These calculated values have been blurred a little, so none is exact

| crystal | case | theory | result |
|---|---|---|---|
| m-ZrO₂ | complex of hafnium substituting for zirconium and silicon substituting for zirconium | approximate hybrid DFT (HSE06) | transition level below conduction band (0/-1) 0.74 eV |
| sapphire (Al₂O₃) | complex of carbon substituting for oxygen and zirconium substituting for aluminum | approximate hybrid DFT (HSE06) | transition level below conduction band (+2/+1) 5.54 eV |